Values estimated by a neural network for possibly hypothetical materials (not calculations):

We ran ML-DFT (r2SCAN) on SrTi2CoP4RuPt (space group Ama2) and found that its plasma frequency is 2.17 eV.